Surrogate-model predictions for real and hypothetical materials (not simulated directly)

According to ML-r²SCAN, ZnIn2SiSn (Pm) has a reflectance (650 nm) of 67.2 %.

At the ML-r²SCAN level, Ba2In2Hf2As (C2/m) shows a reflectance (650 nm) of 45.2 %.

According to ML-r²SCAN, SrGa4 (Imma) has a reflectance (650 nm) of 65.7 %.

According to ML-r²SCAN, Ba14Y7V20FeCoAu14 (R-3m) has a reflectance (650 nm) of 51.8 %.

According to ML-r²SCAN, SrAu3Y (C2/m) has a reflectance (650 nm) of 55.7 %.

At the ML-r²SCAN level, Pt27Cu5 (Cmmm) shows a reflectance (650 nm) of 76.9 %.

According to ML-r²SCAN, TaIrP (I41md) has a reflectance (650 nm) of 49.4 %.

According to ML-r²SCAN, Mg3Ni4Ga (P4/mmm) has a reflectance (650 nm) of 60.2 %.

At the ML-r²SCAN level, BaRh2Ga5 (Immm) shows a reflectance (650 nm) of 62.5 %.

According to ML-r²SCAN, CaYCuGa (F-43m) has a reflectance (650 nm) of 42.2 %.

At the ML-r²SCAN level, YLaAgAu (Amm2) shows a reflectance (650 nm) of 63.5 %.

At the ML-r²SCAN level, Co3Ni4As4P2 (Pmmn) shows a reflectance (650 nm) of 53.7 %.

At the ML-r²SCAN level, YCuB4 (I4/mmm) shows a reflectance (650 nm) of 48.8 %.

According to ML-r²SCAN, Mg4Cu (I4/m) has a reflectance (650 nm) of 86.0 %.

At the ML-r²SCAN level, ErNiAl2 (Cmcm) shows a reflectance (650 nm) of 56.8 %.

At the ML-r²SCAN level, Mg2Mn3TiS8 (C2/m) shows a reflectance (650 nm) of 24.1 %.

At the ML-r²SCAN level, Mo4Cr5 (I4/mmm) shows a reflectance (650 nm) of 58.6 %.

According to ML-r²SCAN, Pd6AuAl2 (C2/m) has a reflectance (650 nm) of 63.0 %.

According to ML-r²SCAN, Mn7Fe4B7 (Cmcm) has a reflectance (650 nm) of 56.3 %.

At the ML-r²SCAN level, YMg2Au2P2 (R-3m) shows a reflectance (650 nm) of 38.3 %.

According to ML-r²SCAN, LaIrZnSi2 (I-4m2) has a reflectance (650 nm) of 47.8 %.

At the ML-r²SCAN level, Hf4Au3In (Pmmm) shows a reflectance (650 nm) of 53.3 %.

According to ML-r²SCAN, Ba2PdIn3 (Pmm2) has a reflectance (650 nm) of 56.9 %.

According to ML-r2SCAN+rVV10, La4P2Te (R-3m) has a reflectance (650 nm) of 23.7 %.

According to ML-r²SCAN, Zr3Pd12Bi (R3) has a reflectance (650 nm) of 56.7 %.

At the ML-r²SCAN level, La6Co10Bi12Ir3Pt11 (Pnma) shows a reflectance (650 nm) of 53.6 %.

At the ML-r²SCAN level, Y3Si2C (P3m1) shows a reflectance (650 nm) of 44.7 %.

At the ML-r²SCAN level, ErMgZn (I4/mmm) shows a reflectance (650 nm) of 61.3 %.

At the ML-r2SCAN+rVV10 level, Sr2GaTe12AsPd16 (P63/mmc) shows a reflectance (650 nm) of 54.7 %.

According to ML-r²SCAN, Ru2BaIn9 (P4/mmm) has a reflectance (650 nm) of 55.1 %.

According to ML-r²SCAN, ScTiIr2Zn (I-4m2) has a reflectance (650 nm) of 52.1 %.

According to ML-r²SCAN, CeZnAl (P63/mmc) has a reflectance (650 nm) of 54.1 %.